Estimated by a model fitted to DFT

monoclinic HfO₂, defect pair of an I-for-O substitution and an In-for-Hf substitution / ML-estimated DFT-HSE06 / E_bind (I_O••• + In_Hf′ -> (I_O-In_Hf)••, isolated defects minus complex) 1.43 eV